Output of a DFT surrogate for possibly hypothetical materials (not calculations):

interface of β-Al$_{x}$In$_{1-x}$GaO$_{3}$ (x = 0.5) with β-Al$_{0.25}$In$_{0.25}$Ga$_{1.5}$O$_{3}$, (010) orientation, at the in-plane lattice constant of β-Al$_{0.5}$In$_{0.25}$Ga$_{1.25}$O$_{3}$ by an ML model of a dielectric-dependent hybrid with spin–orbit coupling (remark: this method failed a lab check) -> E$_{v}$(β-Al$_{0.5}$In$_{0.5}$GaO$_{3}$) - E$_{v}$(β-Al$_{0.25}$In$_{0.25}$Ga$_{1.5}$O$_{3}$) 0.19 eV
TiCuNiPdO$_{4}$ (space group P2/m, #10) by ML-r2SCAN meta-GGA -> G-modulus 50 GPa
LuY3S6 (space group P21/m), (001) surface by ML-r2SCAN meta-GGA -> specific surface energy 0.81 J/m^2
HfN in contact with SiGe(100) by ML-r2SCAN with HSE06 band edges (remark: this method failed a lab check) -> E$_{c}$ − E$_{F}$ at the interface 0.78 eV
Tl(0001)/orthorhombic perovskite-type NaTaO$_{3}$(010) by ML-r2SCAN+rVV10 (remark: this method failed a lab check) -> ideal work of separation 0.40 J/m^2
RaF2 (space group Pnma), Sr on Ra's site by ML-r2SCAN with HSE06 band edges (remark: further charges may be stable) -> charge-state transition level (+1/0) referenced to the VBM 1.82 eV
amorphous As73Te27 by an ML model of a learned potential -> ρ 5.05 g/cm³
Y$_{2}$OCl$_{3}$ (space group C2/m, #12) by ML-r2SCAN+rVV10 -> electron effective mass m* 3.2 m₀
La$_{2}$Be$_{2}$SiO$_{7}$ (space group P2$_{1}$, #4) by ML-r2SCAN meta-GGA -> electron effective mass m* 4.8 m₀
melt-quenched amorphous Hf$_{0.68}$Ti$_{0.28}$B$_{0.04}$O$_{1.98}$ by ML-r2SCAN meta-GGA (remark: a learned potential made the glass) -> DC dielectric constant 20.8
CrSn$_{2}$Si (space group P4/mmm, #123) by ML-r2SCAN meta-GGA -> E$_{f}$ 0.26 eV/atom
Li$_{2}$Ba$_{2}$Si$_{5}$O$_{13}$ (space group P-1, #2), temperature: 300 by ML-r2SCAN meta-GGA -> isotopically pure average lattice thermal conductivity at room temperature (r2SCAN, BTE) 1.51 W/(m K)
R-3m PdCoO$_{2}$(0001) on top of Fm-3m CdF$_{2}$(111), coincidence cell 2 by ML-r2SCAN+rVV10 with HSE06 band edges (remark: this method failed a lab check) -> E$_{c}$ − E$_{F}$ at the interface 0.47 eV
Co(LuO$_{4}$)N (space group R3, #146) by ML-r2SCAN+U (remark: without LO-TO splitting) -> highest Γ-point phonon frequency 1425 cm-1
Mg$_{3}$Ru$_{2}$Rh$_{7}$ (space group I4/mcm, #140) by ML-r2SCAN meta-GGA -> estimated E$_{gap}$ 0.00 eV
P6$_{3}$/mmc Sr(10-10) on top of P-1 HfZrO$_{4}$(001) [baddeleyite (001)] by ML-r2SCAN+rVV10 with HSE06 band edges (remark: this method failed a lab check) -> E$_{c}$ − E$_{F}$ at the interface 0.60 eV
Mg2VO3 (space group C2/m) by ML-HSE06 hybrid DFT -> optical dielectric constant 3.67
ZrZn/a-HfSiO$_{4}$ by ML-r2SCAN meta-GGA (remark: a learned potential made the glass) -> W$_{sep}$ (unrelaxed) 1.76 J/m^2
BiXeF$_{9}$ (space group P-1, #2), (001)-oriented surface by ML-r2SCAN meta-GGA -> ionization potential (IP) 9.91 eV
interface of KNbO$_{3}$ with SrHfO$_{3}$, (001) orientation, at the in-plane lattice constant of BiScO$_{3}$ by an ML model of a dielectric-dependent hybrid with spin–orbit coupling (remark: this method failed a lab check) -> E$_{v}$(KNbO$_{3}$) - E$_{v}$(SrHfO$_{3}$) 0.58 eV
Rb$_{2}$MnGe$_{2}$S$_{6}$ (space group P2$_{1}$/c, #14) by ML-HSE06 hybrid DFT -> estimated E$_{gap}$ 3.25 eV
amorphous Sn54Al20In16Ge10 oxide by ML-r2SCAN+rVV10 (remark: a learned potential made the glass) -> elastic modulus 127 GPa
Mg$_{2}$Ga$_{2}$SiTe$_{3}$ (space group C2, #5), at 300 K by ML-r2SCAN meta-GGA -> monoisotopic lattice thermal conductivity 7.5 W/(m K)
ZrNb$_{2}$C$_{3}$ (space group P6$_{3}$/mmc, #194) by ML-r2SCAN meta-GGA -> compression modulus 283 GPa
PtPb4 on Si(001), with segregated O by ML-r2SCAN with HSE06 band edges (remark: this method failed a lab check) -> E$_{c}$ − E$_{F}$ at the interface 0.66 eV
interface of In$_{0.5}$Al$_{0.5}$As$_{0.3125}$Sb$_{0.6875}$ with In$_{x}$Al$_{1-x}$P (x = 0.875), (001) orientation, at the in-plane lattice constant of In$_{0.375}$Al$_{0.625}$As by ML-HSE06 with spin–orbit coupling (remark: this method failed a lab check) -> E$_{v}$(In$_{0.5}$Al$_{0.5}$As$_{0.3125}$Sb$_{0.6875}$) - E$_{v}$(In$_{0.875}$Al$_{0.125}$P) 1.15 eV
Y$_{2}$ZrSnO$_{6}$ (space group C2, #5), (101)-oriented surface by ML-r2SCAN meta-GGA -> ionization potential (IP) 4.74 eV
Pnma Ca$_{2}$Ge(011)/F-43m LuNiSb(100) by ML-r2SCAN+rVV10 with HSE06 band edges -> E$_{v}$(Ca$_{2}$Ge) - E$_{v}$(LuNiSb) -0.01 eV
C$_{8}$H$_{12}$ClN$_{3}$O$_{3}$S (space group P2$_{1}$, #4) by ML-r2SCAN+rVV10 -> electron effective mass m* 7.5 m₀
MgZnSn$_{2}$As$_{4}$ (space group I-4, #82), Cu$_\text{Sn}$ by ML-HSE06 hybrid DFT (remark: further charges may be stable) -> acceptor ionization energy (0/-1) 0.27 eV
Fm-3m LaBi(100) on top of Cmce P(010) by ML-r2SCAN+rVV10 (remark: this method failed a lab check) -> ideal work of separation 0.51 J/m^2
bilayer of Cr$_{2}$TlS$_{3}$ by ML-r2SCAN+rVV10 (remark: this method failed a lab check) -> W$_{sep}$ 0.408 J/m^2